Machine-learning estimates, not calculations

Compound & Space group & Case & Method & Remark & Result \\
\hline
θ-Al2O3 & C2/m & vacancy left by a missing Al atom and one Be atom in place of a host Al atom side by side & ML-HSE06 & shallow levels aren't counted & thermodynamic charge transition level (+2/+1) from the valence band 0.08 eV \\
zinc-blende GaSb & - & iron in place of one gallium atom paired with a S_Sb substitution & ML-HSE06 & - & energy released by the reaction Fe_Ga(-1) + S_Sb(+1) → Fe_Ga–S_Sb(0) 0.62 eV \\
rutile SnO2 & - & V_O-Be_i pair & ML-estimated HSE06 & - & energy lowering upon pairing, v_O(0) + Be_i(+2) → v_O–Be_i(+2) 0.55 eV \\
monoclinic HfO2 & P21/c & nearest-neighbor pair of a La_Hf substitution and Cd replacing a Hf atom & ML-predicted HSE06 & shallow levels aren't counted & energy of the +1/0 transition above the valence band top 0.26 eV \\
zinc-blende CdTe & - & As_Te-Ge_Cd complex & estimated HSE06 & - & energy lowering upon pairing, As_Te(-1) + Ge_Cd(+2) → As_Te–Ge_Cd(+1) 0.98 eV \\
w-AlN & - & nearest-neighbour pair of Cl at a site normally held by N and the Mn_Al substitutional defect & ML-estimated HSE06 & shallow levels aren't counted & thermodynamic 0/-1 level above the valence band 5.29 eV \\
cubic Sc2O3 & Ia-3 & nearest-neighbor pair of Mg on the Sc site and Li substituting for Sc & estimated HSE06 & - & binding energy with pair and constituents neutral 0.99 eV \\
silicon & - & Br_Si-Sb_Si pair & surrogate HSE06 & shallow levels aren't counted & +1/0 ionization level above the VBM 0.85 eV \\
anatase TiO2 & I41/amd & Cl_O substitution next to Fe replacing a Ti atom & estimated HSE06 & - & fixed-charge binding energy for Cl_O(+3) + Fe_Ti(0) → Cl_O–Fe_Ti(+3) 0.42 eV \\
Y2O3 & Ia-3 & vacancy-assisted Cl on O sites (with V_O) [-1], bixbyite & ML-predicted r2SCAN & - & long-range migration barrier 2.9 eV \\
baddeleyite (ZrO2) & - & Ga on Zr's site next to interstitial K & estimated HSE06 & - & binding energy (positive if they attract) (Ga_Zr(0) + K_i(+1) → Ga_Zr–K_i(+1)) 0.65 eV \\
α-quartz SiO2 & - & I-on-O substitution immediately neighbouring substitutional N on the O site & ML-predicted HSE06 & - & binding energy with pair and constituents neutral 3.84 eV \\
MgO & Fm-3m & Pt atom at an interstitial site in the 0 charge state, rock-salt & estimated r2SCAN & - & long-range migration barrier 0.87 eV \\
β-Si3N4 & - & C in place of one Si atom next to a Zr_Si substitution & ML-estimated HSE06 & shallow levels aren't counted & thermodynamic -1/-2 level above the valence band 3.86 eV \\
ZnTe & F-43m & niobium hopping via vacancies, zinc-blende, on Zn's site, paired with a vacancy of Zn, charge -1 & estimated HSE06 & - & migration energy 1.59 eV \\
InGaZnO4 & P2/m & Na_Ga-S_O complex, an ordered alloy & ML-estimated HSE06 & - & binding energy (positive if they attract) (Fermi level at mid-gap) 1.52 eV \\
Hf0.5Zr0.5O2 in hafnia's polar orthorhombic form, with Hf and Zr in alternate (001) planes & - & extra C atom between lattice sites and one Cu atom in place of a host Hf atom side by side & estimated HSE06 & - & binding energy with the Fermi level at the host's own trapped hole's level 1.43 eV \\
zinc-blende SiGe & - & one Re atom in place of a host Ge atom in the first coordination shell of the P_Ge substitutional defect, an ordered alloy & estimated HSE06 & shallow levels aren't counted & thermodynamic charge transition level (+1/0) from the valence band 0.94 eV \\
GeO2 & - & Sb in interstitial configuration with charge +5, rutile & surrogate r2SCAN & - & migration barrier 1.92 eV \\
zinc-blende GaAs & F-43m & P on Ga's site next to a vacancy of Ga & estimated HSE06 & - & binding energy of the pair in charge state 0 1.41 eV \\
C & - & Ag in interstitial configuration, q = +1, diamond-cubic & ML-predicted HSE06 & - & diffusion barrier 0.78 eV \\
4H-SiC & P63mc & As_Si substitution paired with Au in place of one Si atom & surrogate HSE06 & - & binding energy (positive if they attract) (As_Si(+1) + Au_Si(-3) → As_Si–Au_Si(-2)) 1.26 eV \\
hafnon (HfSiO4) & - & Mo occupying one Si site adjacent to interstitial Na & estimated HSE06 & shallow levels aren't counted & +2/+1 ionization level above the VBM 3.29 eV \\
LaAlO3 & R-3c & H_int [-1], rhombohedral & ML-HSE06 & - & migration barrier 0.96 eV \\